# Estimates from a network trained on simulations for materials that may not exist

Task: estimate the ML-DFT (r2SCAN) result for Zr3Li3P3Se4S8 (Cmcm, No. 63).
Answer: electronic permittivity by r2SCAN 6.14

Task: estimate the ML-DFT (r2SCAN) result for the V3Pd–AlN(0001) interface.
Answer: interface energy 2.26 J/m²

Task: estimate the ML-DFT (r2SCAN) result for ZnPdF5 (C2/c).
Answer: electron effective mass 1.46 m_e

Q: What does ML-GW (G0W0 from r²SCAN) give for Mo6ThTe8 (R-3, No. 148)?
A: The predicted band gap is 0.75 eV.